Machine-learning estimates, not calculations

{"formula": "I4/mcm Hf2Si(101) on I4/mcm Co2B(211)", "xc": "surrogate r²SCAN+rVV10", "work of separation [J/m²]": 4.2}
{"formula": "R-3m RbYS2(0001) on R-3m GaGeTe(0001)", "xc": "surrogate r²SCAN+rVV10", "work of separation [J/m²]": 0.2}
{"formula": "HoHg(100)/SnO2(101) interface", "xc": "surrogate r²SCAN+rVV10", "remark": "this method failed a lab check: work of separation", "work of separation [J/m²]": 4.9}
{"formula": "YbHg(111)/AlSb(100) interface", "xc": "surrogate r²SCAN+rVV10", "remark": "this method failed a lab check: work of separation", "work of separation [J/m²]": 1.7}
{"formula": "MnGa(001)/NiAl(110) interface", "xc": "surrogate r²SCAN+rVV10", "work of separation [J/m²]": 3.4}
{"formula": "ScS(100)/HfSi2(010) interface", "xc": "surrogate r²SCAN+rVV10", "work of separation [J/m²]": 3}
{"formula": "Pa(110)/ScVO4(101) interface", "xc": "surrogate r²SCAN+rVV10", "remark": "this method failed a lab check: work of separation", "work of separation [J/m²]": 2.8}
{"formula": "P63/mmc Ta2AlC(0001) on Fm-3m SrF2(111)", "xc": "surrogate r²SCAN+rVV10", "remark": "this method failed a lab check: work of separation", "work of separation [J/m²]": 0.7}
{"formula": "SrTl(110)/TaO2(110) interface", "xc": "surrogate r²SCAN+rVV10", "work of separation [J/m²]": 1.5}
{"formula": "Au(110)/AuZn(110) interface", "xc": "surrogate r²SCAN+rVV10", "work of separation [J/m²]": 2.4}
{"formula": "I-42d AgAlSe2(101) on P42/mnm TiO2(101)", "xc": "surrogate r²SCAN+rVV10", "work of separation [J/m²]": 1}
{"formula": "Im-3m Fe(111) on P-6m2 InSe(0001)", "xc": "surrogate r²SCAN+rVV10", "remark": "this method failed a lab check: work of separation", "work of separation [J/m²]": 1.5}